A fitted model's guesses for possibly hypothetical materials (not calculations).

We ran ML-r²SCAN on a learned potential's paths on Zn vacancy ($\mathrm{V_{Zn}}$) diffusion in ZnSiP$_2$ (No. 122) (ion charge: 2, path: the easiest) and found that its migration energy ΔE$_m$ is 1.34 eV.